Estimates, from a fitted model

Columns: ML-estimated rigidity [gigapascals]; ML-estimated highest phonon frequency [cm⁻¹]; ML-estimated Debye characteristic temperature [kelvins]; ML-estimated formation enthalpy [eV/atom]; ML-estimated incompressibility [GPa]
Ti0.876Sn0.02Ga1.894Al0.21: 73 316 428 -0.44 107
Cr2SnC: 64 609 374 -0.08 148
KGa$_{2}$AgSe$_{4}$: 13.1 275 185 -0.80 29.6
Nd2As6H6O15: 20.5 1836 299 -1.69 43.6
Hf0.88Zr0.12Br3.1: 9.3 264 136 -1.58 16.7
Fe$_{2}$GeSe$_{4}$: 21.1 303 217 -0.38 40.6
Bi$_{0.9}$N$_{0.1}$: 14.6 240 120 0.09 36.7
V6InSiC4: 125 721 613 -0.51 196
YAg$_{4}$AsO$_{6}$: 24.1 780 248 -1.39 89
CdH2: 14.5 1407 243 0.17 28.4
Mn2FeCuF8: 28.3 560 367 -2.54 77
Ti$_{0.86}$Sn$_{0.14}$O$_{1.97}$: 102 837 704 -3.07 206
Sm$_{2}$SrAl$_{2}$Te$_{7}$: 18.8 303 188 -1.28 33.6
Ti3Al0.44As0.66C1.8: 124 654 677 -0.97 168
FeSc$_{2}$O$_{4}$: 62 671 555 -3.19 167
Al4SnO8: 96 884 715 -3.08 179
TiAlMo: 76 377 427 -0.35 153
TiC0.735Ga0.245: 138 696 751 -0.92 187
Mg$_{3}$Ga$_{0.0448}$Bi$_{0.4975}$Sb$_{1.4477}$Te$_{0.01}$: 14.8 255 206 -0.46 42.1
Sr$_{2}$NiSeO$_{6}$ (P2$_{1}$/c, No. 14): 51 777 408 -2.11 133
Zn3Br2Al18: 33.2 344 368 -0.17 69
Cr$_{2}$Pt: 103 285 383 -0.16 216
Rb5Dy3F14: 15.8 473 232 -3.76 31.9
MnBiTe: 16.2 161 141 -0.30 31.9
RuSi2: 114 488 600 -0.50 199
Ge0.85Sn0.15: 42.1 286 321 0.02 71
Ca$_{2}$Zn$_{2}$MnAs$_{2}$O$_{2}$: 41.6 470 275 -1.58 68
Na$_{2}$MnRuO$_{6}$ (I4/mcm, No. 140): 51 753 459 -1.63 102
Ta$_{9}$Pt: 88 202 266 -0.21 228
LuBe13: 128 864 885 -0.18 121
H$_{3}$AlCN: 13.1 2910 415 -0.42 15.8
Al$_{6}$As: 36.2 372 412 -0.10 75